Rough figures, taken from calculations and perturbed at random

Compound  Symmetry  System  Functional  Remark  Result
monoclinic ZrO2  P21/c  nearest-neighbour pair of a vacancy on the O sublattice and one C atom in place of a host O atom  approximate HSE06  C_O–v_O(+6) may not be converged  CBM-referenced depth of ε(+6/0) 2.7 eV
monoclinic HfO2  P21/c  one Ba atom in place of a host Hf atom immediately neighbouring an interstitial Li atom  approximate HSE06  the host may rearrange around Ba_Hf–Li_i(+1)  transition level above valence band (+1/-1) 1.35 eV
wurtzite AlN  -  first-neighbour pair formed by a single O atom replacing N and Hf substituting for Al  approximate HSE06  -  +2/+1 level, VBM-referenced 4.44 eV
4H-SiC  -  first-neighbour pair formed by an extra N atom between lattice sites and the C interstitial  approximate HSE06  N_i can rearrange into a lower defect  complex binding energy for total charge +1 4.39 eV
wurtzite ZnO  -  one N atom in place of a host O atom as a nearest neighbour of the O vacancy  approximate HSE06  -  ε(+1/-1) − E_V 2.29 eV
diamond  -  P_C-V_C pair  approximate HSE06  -  equilibrium binding energy at mid-gap 8.33 eV
HfZrO4  -  H_int, q = -1, ordered ferroelectric  approximate r2SCAN  -  hopping barrier for long-range diffusion (along [0 0 1]) 0.15 eV
α-quartz GeO2  -  interstitial H paired with N on the O sublattice at nearest-neighbour distance  approximate HSE06  -  E_C − ε(+2/+1) 5.82 eV